Estimates for ideal, clean interfaces

| Compound | Functional | Remark | Work of separation [J/m²] |
|---|---|---|---|
| Fm-3m Pd(100) on Pnna GeAsSe(001) | estimated r²SCAN+rVV10 | this method failed a lab check: work of separation | 1.79 |
| I4/mcm Cr5B3(001) on Fd-3m LaRh2(100) | estimated r²SCAN+rVV10 | - | 4.27 |
| rhombohedral RbTbSe2(10-11)/orthorhombic MgGeN2(100) stack | estimated r²SCAN+rVV10 | - | 0.67 |
| Ru(0001) on YOF(0001) (rhombohedral oxyfluoride structure) | estimated r²SCAN+rVV10 | this method failed a lab check: a work of adhesion's change between two substrates | 0.65 |
| rutile IrO2(100)/tetragonal InGaSb2(100) [zincblende (110)] stack | estimated r²SCAN+rVV10 | this method failed a lab check: work of separation | 2.09 |
| β′-TaRu(111)/tetragonal WSi2(110) stack | estimated r²SCAN+rVV10 | - | 5.19 |
| Rh(001) on TiSi-ended Ti5Si3(0001) (Mn5Si3 structure) | estimated r²SCAN+rVV10 | this method has passed no lab check, and failed one on pairs that react | 5.25 |
| Ni(001) deposited on LiAlO2(100) | estimated r²SCAN+rVV10 | this method failed a lab check: a work of adhesion's change between two substrates | 0.96 |